Calculated results with some random noise added

Within approximate HSE06, a complex of a carbon dopant on a gallium site and interstitial nitrogen (C_Ga–N_i) in GaN is found to have a (+3/+2) thermodynamic transition level above the valence band edge of 0.67 eV. Within approximate HSE06, Nb on Zr's site next to interstitial H in monoclinic ZrO2 (P21/c) is found to have a (0/−1) thermodynamic transition level above the valence band edge of 4.43 eV. A complex of a lanthanum dopant on a zirconium site and a nitrogen dopant on an oxygen site (La_Zr–N_O) in zircon-type ZrSiO4 was studied in approximate HSE06 (remark: La_Zr–N_O(+3) may not be converged; the host may rearrange around La_Zr–N_O(+3)), where its (+3/+1) thermodynamic transition level above the valence band edge equals 1.51 eV. Within approximate HSE06, La on Hf's site next to interstitial H in HfO2 (Pca21) (remark: the host may rearrange around La_Hf–H_i(+2)) is found to have a (+2/+1) thermodynamic transition level above the valence band edge of 0.33 eV. A sulfur–tungsten divacancy (Va_S–Va_W) in 2H-WS2 (P63/mmc) was studied in approximate HSE06 (remark: a lower state of v_S–v_W(-1) may be missing), where its (−1/−2) thermodynamic transition level above the valence band edge equals 0.99 eV. Within approximate HSE06, a complex of a titanium dopant on a silicon site and hydrogen at an interstitial site (Ti_Si–H_i) in 4H-SiC (P63mc) is found to have a (+1/−1) thermodynamic transition level above the valence band edge of 1.81 eV. Hf on Al's site next to a vacancy of Al in θ-Al2O3 (C2/m) was studied in approximate HSE06, where its (+1/0) thermodynamic transition level above the valence band edge equals 0.93 eV. Within approximate HSE06, a complex of a gallium dopant on a hafnium site and a gallium dopant on a hafnium site (Ga_Hf–Ga_Hf) in HfZrO4 (Pc) (chemically ordered alloy) (remark: the host may rearrange around Ga_Hf–Ga_Hf(+1); a lower state of Ga_Hf–Ga_Hf(+1) may be missing; the host may rearrange around Ga_Hf–Ga_Hf(0)) is found to have a (+1/0) thermodynamic transition level above the valence band edge of 0.76 eV.